Machine-learning estimates, not calculations

When the lanthanum–potassium complex (La_Hf–K_i) in monoclinic hafnium oxide [#14] is calculated with ML-estimated hybrid DFT (HSE06) (remark: shallow levels aren't counted), the transition level above valence band (+2/+1) is 0.22 eV.